# Approximate values from a learned model for possibly hypothetical materials (not simulated directly)

| Compound | Theory | Electron barrier [eV] |
|---|---|---|
| La(111) deposited on TiO₂(001) (anatase type) | ML-r2SCAN+rVV10 with HSE06 band edges | -0.02 |